Calculated results with some random noise added

Task: estimate the approximate HSE06 result for a complex of C on the N site and Hf at a Si site in beta-Si3N4 (P63/m).
Answer: ε(+1/0) referenced to the valence band edge 1.08 eV

Q: What does approximate HSE06 give for a nearest-neighbor pair of N on the O site and a C_Si substitution in α-quartz SiO2?
A: The thermodynamic charge transition level (0/-1) from the valence band is 3.57 eV.

Q: What does approximate HSE06 give for a complex of Ge on the Al sublattice and one Li atom in place of a host Al atom at nearest-neighbour separation in wurtzite AlN (P63mc)?
A: The +1/0 charge-state transition energy above the VBM is 0.84 eV.

Task: estimate the approximate HSE06 result for a complex of nitrogen substituting for oxygen and substitutional strontium on the hafnium sublattice in polar orthorhombic HfO2 (remark: the host may rearrange around N_O–Sr_Hf(+5); N_O–Sr_Hf(+5) may not be converged; the host may rearrange around N_O–Sr_Hf(+3)).
Answer: position of the +5/+3 level above the VBM 1.17 eV

Task: estimate the approximate HSE06 result for the Al monovacancy next to Hf occupying one Al site in theta-Al2O3 (C2/m).
Answer: ε(0/-1) above the valence band maximum 0.67 eV

Task: estimate the approximate HSE06 result for an empty Si lattice site and an empty Si lattice site side by side in 4H-SiC (P63mc) (remark: v_Si–v_Si(0) can rearrange into a lower defect; v_Si–v_Si(-1) can rearrange into a lower defect; the host may rearrange around v_Si–v_Si(-1)).
Answer: 0/-1 ionization level above the VBM 1.55 eV

Q: What does approximate HSE06 give for Sn on Zn's site next to Sn on Zn's site in wurtzite ZnO (P63mc) (remark: at or just beyond a band edge in HSE06)?
A: The transition level above valence band (+2/0) is 3.16 eV.

Q: What does approximate HSE06 give for Al on In's site in bixbyite In2O3 (Ia-3)?
A: The position of the +1/0 level above the VBM is 0.59 eV.

Q: What does approximate HSE06 give for a N_i interstitial beside Bi in place of one Si atom in diamond cubic Si (Fd-3m)?
A: The +2/+1 thermodynamic level (from VBM) is 0.1 eV.

Task: estimate the approximate HSE06 result for a complex of a Hf_Ga substitution and Mg on the Ga site in β-Ga2O3 (C2/m).
Answer: thermodynamic charge transition level (+1/0) from the valence band 0.83 eV

Q: What does approximate HSE06 give for a complex of the F_O substitutional defect and Mg at a site normally held by Ti at nearest-neighbour separation in anatase TiO2 (I41/amd) (remark: the host may rearrange around F_O–Mg_Ti(+1))?
A: The energy of the +1/-1 transition above the valence band top is 0.6 eV.

Q: What does approximate HSE06 give for the Hf_Y-N_O pair in bixbyite Y2O3 (remark: Hf_Y–N_O(+5) may not be converged)?
A: The (+5/+3) level measured from the valence band maximum is 1.58 eV.

Task: estimate the approximate HSE06 result for Al on Si's site next to interstitial H in orthorhombic Si2N2O.
Answer: energy of the 0/-2 transition above the valence band top 4.9 eV

Q: What does approximate HSE06 give for La on Hf's site next to interstitial H in HfZrO4 (Pc) (an ordered alloy)?
A: The energy of the 0/-2 transition above the valence band top is 4.06 eV.

Task: estimate the approximate HSE06 result for the Fe_Ga-S_N pair in wurtzite GaN.
Answer: position of the +1/0 level above the VBM 1.85 eV

Q: What does approximate HSE06 give for an interstitial H atom as a nearest neighbour of Ca on the La sublattice in rhombohedral LaAlO3 (R-3c)?
A: The location of ε(+1/0) above the valence band edge is 0.15 eV.

Task: estimate the approximate HSE06 result for the La_Zr-Sr_Zr complex in monoclinic ZrO2 (P21/c) (remark: the host may rearrange around La_Zr–Sr_Zr(0); the host may rearrange around La_Zr–Sr_Zr(-1)).
Answer: E(0/-1) − E_VBM 0.78 eV

Task: estimate the approximate HSE06 result for Zr occupying one La site with N on the O sublattice as its nearest neighbour in hexagonal La2O3.
Answer: +3/0 level, VBM-referenced 1.83 eV

Q: What does approximate HSE06 give for sulfur replacing a carbon atom beside magnesium at a carbon site in cubic diamond (C)?
A: The ε(+2/+1) referenced to the valence band edge is 0.48 eV.

Task: estimate the approximate HSE06 result for the first-neighbour pair formed by Li on the Zn sublattice and a single Sn atom replacing Ga in InGaZnO4 (P2/m) (an ordered alloy).
Answer: ε(+1/0) − E_V -0.14 eV

Task: estimate the approximate HSE06 result for a single N vacancy directly beside one C atom in place of a host B atom in hexagonal BN (remark: C_B–v_N can rearrange into a lower defect).
Answer: +2/+1 thermodynamic level (from VBM) 0.99 eV

Task: estimate the approximate HSE06 result for the nearest-neighbour configuration of Cl on the Te sublattice and substitutional Cl on the Te site in zinc-blende ZnTe (remark: the host may rearrange around Cl_Te–Cl_Te(0)).
Answer: ε(+2/0) above the valence band maximum 1.44 eV

Q: What does approximate HSE06 give for the Al_Ge-S_Ge pair in diamond-cubic Ge?
A: The energy of the +1/0 transition above the valence band top is 0.72 eV.

Q: What does approximate HSE06 give for an empty P lattice site next to Mg substituting for In in zinc-blende InP (remark: at or just beyond a band edge in HSE06)?
A: The thermodynamic charge transition level (0/-1) from the valence band is 1.22 eV.

Task: estimate the approximate HSE06 result for a nearest-neighbor pair of N in place of one S atom and Cl in place of one S atom in bulk 2H-MoS2.
Answer: 0/-1 charge-state transition energy above the VBM 1.29 eV